Q: What does ML-r2SCAN+rVV10 give for the Ti-ended 312 MAX-structured Ti3SiC2(0001)–Ni(111) interface (remark: this method failed a lab check)?
A: The ideal work of separation (W_sep) is 5.30 J/m2.

Q: What does ML-r2SCAN with HSE06 band edges give for AlGaN2(000-1) with a PdSn overlayer (remark: this method failed a lab check)?
A: The electron injection barrier is 2.64 eV.

Q: What does ML-r²SCAN give for Zn3Sn5Bi10Sb3 (Fd-3m)?
A: The predicted band-gap energy is 0.00 eV.

Q: What does ML-HSE give for Ba2BiF7 (P2_1/c)?
A: The predicted band-gap energy is 6.63 eV.

Task: estimate the ML-r2SCAN+rVV10 with HSE06 band edges result for the Mo(111)/monolayer SnS junction (remark: this method failed a lab check).
Answer: electron injection barrier 0.75 eV

Task: estimate the ML model of the study of adsorption in HSE06 (starting from r2SCAN+rVV10's structures) result for the (010) surface of Fe5Si (Cmmm).
Answer: energy of oxygen adsorption with the Heyd–Scuseria–Ernzerhof (HSE06) functional -0.86 eV

Q: What does ML-r²SCAN give for Ba3MnIr4O16 (P2)?
A: The bulk modulus B_0 is 91 GPa.

Q: What does ML-r2SCAN+rVV10 give for ZnPt11Mg12S12 (P1)?
A: The modulus of elasticity in shear is 35.4 GPa.

Task: estimate the ML-r2SCAN+rVV10 result for the fluorite-structured CaF2(111)–Sn(100) interface (remark: this method failed a lab check).
Answer: ideal work of separation (W_sep) 0.28 J/m2

Q: What does ML-r²SCAN give for the (001) surface of Ti2RhB (Pmma)?
A: The E_surf is 2.21 J/m2.

Task: estimate the ML-HSE06+SOC result for the Ge0.9375Si0.0625/Al0.4375Ga0.5625As0.4375P0.5Sb0.0625 heterojunction (substrate: Ge(110)) (remark: this method failed a lab check).
Answer: conduction-band edge of Al0.4375Ga0.5625As0.4375P0.5Sb0.0625 above that of Si0.0625Ge0.9375 0.24 eV

Q: What does ML-r2SCANh give for Ca15SnCu16O24 (Cm)?
A: The formation enthalpy is -1.99 eV per atom.

Q: What does ML-r2SCAN with HSE06 band edges give for a carbon-on-silicon substitution (CSi) in Mg2SiSe4 (Pnma) (in the growth that favours it most) (remark: further charges may be stable)?
A: The formation energy with the Fermi level at midgap is 2.42 eV.

Q: What does ML-r2SCANh give for Rb2Na3Li3Se4 (P-1)?
A: The predicted band-gap energy is 3.42 eV.

Q: What does ML-r2SCAN+rVV10 give for SrCa3Te4 (Cmmm) (at 300 K)?
A: The κ_L (isotopically pure) is 7.7 W/mK.

Q: What does ML-r2SCAN+rVV10 with HSE06 band edges give for the β-NaFeO2-structured MgSiN2(010)–Al(111) interface?
A: The electron injection barrier is 2.44 eV.

Task: estimate the ML-r2SCAN+rVV10 result for F-43m GaN(110) on Pm-3m SrTiO3(100) (remark: this method failed a lab check).
Answer: separation work 1.98 J/m2

Task: estimate the ML-r2SCAN with HSE06's shift result for glassy (Al2O3)0.699(Y2O3)0.243(SiO2)0.058 (remark: a learned potential made the glass; this method failed a lab check).
Answer: predicted band gap energy by the Tauc method 5.84 eV

Q: What does ML-r²SCAN give for a neutral oxygen vacancy defect (VO) in Sc2GaO2 (I4/mmm) (O-rich)?
A: The formation enthalpy is 6.11 eV.

Q: What does ML-r²SCAN give for RuZn2(010) (Cmmm)?
A: The workfunction is 4.13 eV.

Q: What does ML-r²SCAN give for Cu3ZnAl2 (P-3m1)?
A: The modulus of elasticity in shear is 53 GPa.

Q: What does ML-r2SCAN+rVV10 give for bilayer VIrTe4 (remark: this method failed a lab check)?
A: The interfacial work of separation is 0.413 J/m2.

Q: What does ML-PBEsol+U give for Cu2IrO5 (P1) (remark: without LO-TO splitting)?
A: The highest Γ-point phonon frequency is 735 cm⁻¹.

Q: What does ML-r²SCAN give for a neutral oxygen vacancy defect (VO) in Na4Zr5O12 (P-3m1) (O-rich)?
A: The formation enthalpy is 6.14 eV.

Q: What does ML-r²SCAN give for CsHfVAgP3O14 (R3c)?
A: The effective hole mass is 4.2 m0.

Task: estimate the ML-r2SCAN with HSE06 band edges result for InGaAs2(110) with a PtIn2 overlayer (remark: this method failed a lab check).
Answer: electron injection barrier 0.08 eV

Q: What does an ML model of the study of adsorption in HSE06 (starting from r2SCAN's structures) give for Hf2Ti3N4(0001) (P-31c)?
A: The energy of oxygen adsorption with the Heyd–Scuseria–Ernzerhof (HSE06) functional is -3.23 eV.

Task: estimate the ML-r2SCAN+rVV10 with HSE06 band edges result for a cubic Ca3BiN(100)/cubic GaSb(100) junction.
Answer: valence-band edge of Ca3BiN above that of GaSb 0.13 eV

Task: estimate the ML-r2SCAN+rVV10 with HSE06 band edges result for Ir(001) on PbF2(110) (fluorite structure).
Answer: electron injection barrier 2.92 eV

Task: estimate the ML-r²SCAN result for Y4Sc2Te2S4O3(001) (C2) (from the bulk band edges).
Answer: valence band maximum below the vacuum level 5.91 eV

Q: What does ML-r2SCAN with HSE06's shift give for glassy (La2O3)0.87(Nb2O5)0.13 (remark: a learned potential made the glass; this method failed a lab check)?
A: The predicted band gap energy by the Tauc method is 4.64 eV.

Q: What does ML-r2SCAN+rVV10 with HSE06 band edges give for monolayer MoSe2 on ZrN(100) (remark: this method failed a lab check)?
A: The electron injection barrier is 0.33 eV.